Estimated by a model fitted to DFT

## CuBr (110) on top of Cu2S (101)
estimated r²SCAN+rVV10 results
separation work: 0.43 J m⁻²

## RuAl (110) on top of SrN6 (011)
estimated r²SCAN+rVV10 results
remark: this method failed a lab check: work of separation
separation work: 0.78 J m⁻²

## I4/mcm Cr5B3(112) on P6/mmm ThNi2(10-10)
estimated r²SCAN+rVV10 results
separation work: 5.19 J m⁻²

## FeB (110) on top of CsICl2 (01-12)
estimated r²SCAN+rVV10 results
remark: this method failed a lab check: work of separation
separation work: 0.9 J m⁻²

## Pmmn Cu3Al(021) on Fm-3m Au(110)
estimated r²SCAN+rVV10 results
separation work: 3.12 J m⁻²

## Ar (110) on top of BaZnF4 (010)
estimated r²SCAN+rVV10 results
separation work: 0.12 J m⁻²

## NdCd (111) on top of Ac2O3 (0001)
estimated r²SCAN+rVV10 results
remark: this method failed a lab check: work of separation
separation work: 1.32 J m⁻²

## B13C2 (0001) on top of monoclinic MoO2 (100)
estimated r²SCAN+rVV10 results
separation work: 3.34 J m⁻²

## interface between Zr (0001) and tetragonal zirconia-type ZrO2 (101)
estimated r²SCAN+rVV10 results
remark: this method failed a lab check: a work of adhesion's change between two substrates
ideal work of separation (W_sep): 2.23 J m⁻²

## P63/m Ti3Se4(10-10) on Cmcm LaRh(010)
estimated r²SCAN+rVV10 results
separation work: 1.24 J m⁻²

## InN (10-10) on top of PdS2 (001)
estimated r²SCAN+rVV10 results
separation work: 0.74 J m⁻²

## P42/mnm IrO2(110) on Pm-3m NbIr3(100)
estimated r²SCAN+rVV10 results
separation work: 4.03 J m⁻²

## PtGe2 (110) on top of TiO (20-1)
estimated r²SCAN+rVV10 results
separation work: 2.25 J m⁻²

## NiGe (001) on top of SnO (001)
estimated r²SCAN+rVV10 results
remark: this method failed a lab check: work of separation
separation work: 0.72 J m⁻²

## P63mc GaN(10-10) on Pmn21 AgCd2GaS4(110)
estimated r²SCAN+rVV10 results
separation work: 0.89 J m⁻²

## interface between Sn (100) and CaWO4 (001)
estimated r²SCAN+rVV10 results
remark: this method failed a lab check: a work of adhesion's change between two substrates
ideal work of separation (W_sep): 0.32 J m⁻²